Rough figures, taken from calculations and perturbed at random

According to approximate HSE, a nearest-neighbor C_O–Hᵢ pair in ferroelectric orthorhombic HfO₂ (remark: the host may rearrange around C_O–H_i(+7); C_O–H_i(+7) may not be converged; C_O–H_i(+5) may not be converged) has a trap level Et − Ev (7+/5+) of 1.7 eV.

According to approximate r²SCAN, V_Rh-mediated Re_Rh diffusion in Rh has a migration barrier in all three dimensions of 2.89 eV.

According to approximate HSE, a nearest-neighbor Ge_Al–S_N pair in Al1 N1 has a trap level Et − Ev (2+/0) of 3.93 eV.

According to approximate HSE, a nearest-neighbor Al_Ge–F_O pair in α-quartz GeO₂ has a pairing energy (neutral pair from neutral constituents, positive = bound) of 4.7 eV.

At the approximate HSE level, Mg on Zr's site next to Si on Zr's site in monoclinic ZrO2 (P21/c) (remark: some electrons of Mg_Zr–Si_Zr(-3) may be the host's own) shows a trap level Et − Ev (2−/3−) of 4.76 eV.

At the approximate HSE level, Mg on Hf's site next to Si on Hf's site in HfZrO4 (Pc) (an ordered alloy) (remark: the host may rearrange around Mg_Hf–Si_Hf(0); the host may rearrange around Mg_Hf(0)) shows a pairing energy (neutral pair from neutral constituents, positive = bound) of 1.87 eV.

At the approximate HSE level, B on Ga's site next to Cu on Ga's site in zinc-blende GaAs (F-43m) shows a trap depth Ec − Et (0/−) of 1.06 eV.

According to approximate HSE, a nearest-neighbor S_O–Hᵢ pair in β-Ga₂O₃ has a trap level Et − Ev (3+/+) of 1.49 eV.

At the approximate r²SCAN level, V_Al-mediated Ge_Al diffusion in corundum Al₂O₃ (R3̄c, rhombohedral) (-2 charge state) shows a barrier to migration along the (0 0 1) plane of 1.73 eV.

At the approximate HSE level, Mg on B's site next to a vacancy of B in BN (F-43m) (remark: Mg_B–v_B(0) can rearrange into a lower defect; Mg_B–v_B can rearrange into a lower defect) shows a pairing energy (neutral pair from neutral constituents, positive = bound) of 1.13 eV.

According to approximate HSE, Te on Si's site next to Zn on Si's site in diamond cubic Si (Fd-3m) has a pairing energy ((Te_Si-Zn_Si)⁺ formed from Te_Si²⁺ + Zn_Si⁻, positive = bound) of 1.88 eV.

According to approximate HSE, a nearest-neighbor F_O–N_O pair in rutile SnO₂ has a pairing energy ((F_O-N_O)⁰ formed from F_O⁺ + N_O⁻, positive = bound) of 0.6 eV.